Estimates from a network trained on simulations for materials that may not exist (not first-principles results).

compound, theory, remark, electron barrier [eV]
iridium(110)–single-layer gallium(II) sulfide interface, ML-r2SCAN+rVV10 with HSE06 band edges, this method failed a lab check, 0.93
cadmium(0001)–single-layer zirconium nitride chloride interface, ML-r2SCAN+rVV10 with HSE06 band edges, this method failed a lab check, 0.12
niobium(110)–single-layer zirconium diselenide interface, ML-r2SCAN+rVV10 with HSE06 band edges, this method failed a lab check, 0.35
aluminum(111)–single-layer germanium monosulfide interface, ML-r2SCAN+rVV10 with HSE06 band edges, this method failed a lab check, 0.90
monolayer MoSi2N4 on Co(10-10), ML-r2SCAN+rVV10 with HSE06 band edges, this method failed a lab check, 0.05
Nb2CS2–single-layer palladium disulfide interface, ML-r2SCAN+rVV10 with HSE06 band edges, this method failed a lab check, 1.51
PdBi2–single-layer tin selenide interface, ML-r2SCAN+rVV10 with HSE06 band edges, this method failed a lab check, 0.60
monolayer SnO on NiSi2(110), ML-r2SCAN+rVV10 with HSE06 band edges, this method failed a lab check, 1.51
zirconium nitride (100)–single-layer MoSi2N4 interface, ML-r2SCAN+rVV10 with HSE06 band edges, this method failed a lab check, -0.14
niobium(100)–single-layer platinum disulfide interface, ML-r2SCAN+rVV10 with HSE06 band edges, this method failed a lab check, 2.01
silver(100)–single-layer zirconium triselenide interface, ML-r2SCAN+rVV10 with HSE06 band edges, this method failed a lab check, 0.33
monolayer Bi2Se3 on Ti2CCl2, ML-r2SCAN+rVV10 with HSE06 band edges, this method failed a lab check, -0.57
PtTe–single-layer germanium monosulfide interface, ML-r2SCAN+rVV10 with HSE06 band edges, this method failed a lab check, 1.56
magnesium(10-10)–single-layer palladium diselenide interface, ML-r2SCAN+rVV10 with HSE06 band edges, this method failed a lab check, 0.84
AuIn2(111)–single-layer gallium telluride interface, ML-r2SCAN+rVV10 with HSE06 band edges, this method failed a lab check, 0.59
monolayer ZrS2 on RuAl(110), ML-r2SCAN+rVV10 with HSE06 band edges, this method failed a lab check, 0.57